ML-HSEsol gives Mg₄Cd₈Zn₄Te₁₅Se (P1) a predicted energy band gap of 2.01 eV.

ML-DD-r²SCANH with spin-orbit coupling predicts that CdClF (Pnma) has a predicted energy band gap of 5.99 eV.

ML-HSE06 gives Ni₂Mg₃Ge (Fd3̄m) a predicted energy band gap of 0.00 eV.

ML-HSE06 predicts that Sr₃Hg₂As₂Se₂ (R3̄m) has a predicted energy band gap of 0.78 eV.

ML-HSE06 predicts that BaNa₂CaSc₂Te₆ (Pbcm) has a predicted energy band gap of 1.57 eV.

ML-HSE06 gives Sr₁₂Te₄Mo₅N₆ (P1̄) a predicted energy band gap of 0.04 eV.

ML-HSE06 predicts that Fr₂Cs₆K₇Sr₃As₇ (P1) has a predicted energy band gap of 1.10 eV.

ML-HSE06 gives C₆H₁₇Ag₂Y₃O₅As₂ (P2₁) a predicted energy band gap of 3.56 eV.

ML-G0W0 with spin-orbit coupling predicts that Zn₄CdCu₃Rh₃S₁₁ (Aea2) has a predicted energy band gap of 1.01 eV.

ML-HSE06 gives C4H6N6O5 (P21) a predicted energy band gap of 3.52 eV.

ML-HSEsol predicts that MgCaSeS (P3m1) has a predicted energy band gap of 3.66 eV.

ML-HSE06 predicts that TiCo₂Rh (P4/mmm) has a predicted energy band gap of 0.00 eV.

ML-HSE06 gives Rb₂Fr₅O₂Br₃ (P6̄) a predicted energy band gap of 2.11 eV.

ML-HSE06 gives YLu5Te2O8 (P21) a predicted energy band gap of 1.31 eV.

ML-HSE06+D3 gives Rh₃CuTeS (I2₁3) a predicted energy band gap of 0.00 eV.

ML-GW (G0W0@r²SCAN) predicts that Be2(NH3)Sb4N4F4 (R3) has a predicted energy band gap of 4.17 eV.

ML-HSE06 predicts that CaAlGeN₃ (Cc) has a predicted energy band gap of 4.49 eV.

ML-HSE06 gives Ca₃Ni₆Sb₂As₄ (P6̄m2) a predicted energy band gap of 0.00 eV.

ML-HSE06 predicts that Nb₂WMoO₁₁ (I4mm) has a predicted energy band gap of 2.37 eV.

ML-HSE06 predicts that Li₂Zr₉C₆O₆ (C2/m) has a predicted energy band gap of 0.00 eV.

ML-HSE06 gives C₂₀H₁₆ClNO (P1̄) a predicted energy band gap of 3.39 eV.

ML-HSE06 predicts that NaBiTiO₄ (P2₁/c) has a predicted energy band gap of 3.99 eV.

ML-HSE06 gives C₁₈H₁₆N₂S₂ (P2₁/c) a predicted energy band gap of 3.38 eV.

ML-HSE06 gives Li₁₀Ta₂Be₃O₁₂ (Pc) a predicted energy band gap of 1.72 eV.

ML-HSE06 gives C₂₄H₄₈N₂O₂ (P1̄) a predicted energy band gap of 5.48 eV.

ML-HSE06 predicts that VRu2O3F6 (Cm) has a predicted energy band gap of 1.17 eV.

ML-DD-r²SCANH with spin-orbit coupling gives NaGaCr₄S₈ (F4̄3m) a predicted energy band gap of 2.00 eV.

ML-GW (G0W0@r²SCAN) gives BeGeN₂ (R3̄m) a predicted energy band gap of 4.15 eV.

ML-HSE06 predicts that NaSn₃Se₆ (C2/m) has a predicted energy band gap of 0.00 eV.

ML-HSE06 gives KGdCuO₃ (Immm) a predicted energy band gap of 3.08 eV.

ML-DD-r²SCANH with spin-orbit coupling gives Mg₃SbN (P3̄m1) a predicted energy band gap of 1.10 eV.

ML-HSE06 gives SrIn2P2 (P63/mmc) a predicted energy band gap of 0.96 eV.